formula, space group, case, functional, remark, result
Ba2MgBiSb (barium magnesium bismuth antimonide), Cmc2_1, "substitutional Fe impurity at the Bi site (Fe_Bi), in the growth regime where the defect forms most readily", ML-r²SCAN+rVV10 with HSE06 band edges, further charges may be stable, formation energy with the Fermi level at midgap 1.98 eV
ordered Cs0.5Rb0.5SH, Pm, "substitutional Ca impurity at the Rb site (Ca_Rb), in the growth regime where the defect forms most readily", ML-r²SCAN+rVV10 with HSE06 band edges, further charges may be stable, formation energy with the Fermi level at midgap 0.84 eV
CaRuF5 (calcium ruthenium fluoride), P2_1/c, "Ca vacancy (V_Ca), in the growth regime where the defect forms most readily", ML-r²SCAN with HSE06 band edges, further charges may be stable, formation energy with the Fermi level at midgap 0.54 eV
Sn3GeO5, P2_1, Mg interstitial (Mg_i), "an ML model of the study of a defect (r²SCAN, against HSE06's band edges)", further charges may be stable, ΔH_f of the defect at E_F = E_VBM + E_g/2 in its most favorable growth limit 2.91 eV
Ba10Sr3Mg2W5O30, Cmmm, substitutional Na impurity at the W site (Na_W), "an ML model of the study of a defect (r²SCAN, against HSE06's band edges)", further charges may be stable, ΔH_f of the defect at E_F = E_VBM + E_g/2 in its most favorable growth limit 3.15 eV
CuPt2S4 (copper platinum sulfide), P2/m, "substitutional Sb impurity at the S site (Sb_S), in the growth regime where the defect forms most readily", ML-r²SCAN with HSE06 band edges, further charges may be stable, formation energy with the Fermi level at midgap 1.66 eV
GaNbO4 (gallium niobium oxide), C2/m, "substitutional W impurity at the Nb site (W_Nb), in the growth regime where the defect forms most readily", ML-r²SCAN with HSE06 band edges, further charges may be stable, formation energy with the Fermi level at midgap -1.05 eV
SnSiS3, P2_1/c, "S vacancy (V_S), in the growth regime where the defect forms most readily", ML-r²SCAN+rVV10 with HSE06 band edges, further charges may be stable, formation energy with the Fermi level at midgap 1.38 eV
Ag2Ta4O11 (silver tantalum oxide), R-3c, substitutional F impurity at the O site (F_O), "an ML model of the study of a defect (r²SCAN, against HSE06's band edges)", further charges may be stable, ΔH_f of the defect at E_F = E_VBM + E_g/2 in its most favorable growth limit 0.48 eV
Hf2TeSe6, C2/m, "interstitial Hf (Hf_i), in the growth regime where the defect forms most readily", ML-r²SCAN+rVV10 with HSE06 band edges, further charges may be stable, formation energy with the Fermi level at midgap 0.78 eV
Mg3BN3, P4/mmm, "substitutional Ge impurity at the N site (Ge_N), in the growth regime where the defect forms most readily", ML-r²SCAN with HSE06 band edges, further charges may be stable, formation energy with the Fermi level at midgap 3.73 eV
Li2CdGeTe2Se2, Fmm2, "Cd vacancy (V_Cd), in the growth regime where the defect forms most readily", ML-r²SCAN+rVV10 with HSE06 band edges, further charges may be stable, formation energy with the Fermi level at midgap 1.18 eV
KSrAs (potassium strontium arsenide), P4/nmm, Rh interstitial (Rh_i), "an ML model of the study of a defect (r²SCAN+rVV10, against HSE06's band edges)", further charges may be stable, ΔH_f of the defect at E_F = E_VBM + E_g/2 in its most favorable growth limit 1.90 eV
Mg2SiO4, Pnma, substitutional In impurity at the Si site (In_Si), "an ML model of the study of a defect (r²SCAN, against HSE06's band edges, with one trapped carrier's self-interaction removed)", further charges may be stable, ΔH_f of the defect at E_F = E_VBM + E_g/2 in its most favorable growth limit 1.96 eV
CaAlNSe, R3m, "Al antisite on the Ca site (Al_Ca), in the growth regime where the defect forms most readily", ML-r²SCAN with HSE06 band edges, further charges may be stable, formation energy with the Fermi level at midgap 1.16 eV
Sb2S3, Pnma, "substitutional P impurity at the S site (P_S), in the growth regime where the defect forms most readily", ML-r²SCAN+rVV10 with HSE06 band edges, further charges may be stable, formation energy with the Fermi level at midgap 0.76 eV